Formula  Symmetry  Case  Theory  Remark  Result
LaBr$_3$ bilayer  -  -  ML-r²SCAN+rVV10  this method failed a lab check  work of separation 0.29 J m⁻²
Li$_6$Ac$_2$O$_5$(O$_2$)  P$\bar{1}$  -  ML-r²SCAN  -  static dielectric constant ε$_0$ 18
Na$_2$NpSe$_3$  C2/m  (130) slab  ML-r²SCAN+rVV10  -  ionization potential (IP) 4.9 eV
BaBiO$_3$ (001)/Cu$_3$Au (111) interface  -  -  ML-r²SCAN+rVV10  this method failed a lab check  work of separation 1.3 J m⁻²
non-crystalline zirconium-molybdenum-germanium (58 at.% Zr, 6 at.% Mo and 36 at.% Ge)  -  -  ML-r²SCAN  a learned potential made the glass  density ρ 6.7 g/cm³
SnS2  P42/mnm  (110) surface  ML-r²SCAN+U+rVV10  -  ionization potential (IP) 6.7 eV
NaAg$_2$PSe$_4$  I$\bar{4}$2m  -  ML-r²SCAN  -  m$_h$* 0.7 m0
LaBO$_3$  Cmcm  calculated at 300 K  ML-r²SCAN  -  lattice thermal conductivity κ$_{pure}$ of isotopically pure material 4 W/mK
Bi (0001)/N-terminated Ta$_2$N (0001) interface  -  -  ML-r²SCAN+rVV10  this method failed a lab check  work of separation 0.5 J m⁻²
BiCoO$_3$  P4mm  neutral missing O atom, in the oxygen-rich limit  ML-r²SCAN+U  -  energy of formation 2.9 eV
InPaGe$_2$O$_8$  P$\bar{3}$  -  ML-HSE06  -  high-frequency dielectric constant 3.3
amorphous Sn69Ga20Al11 oxide  -  -  ML-r²SCAN+rVV10  a learned potential made the glass  density ρ 6.1 g/cm³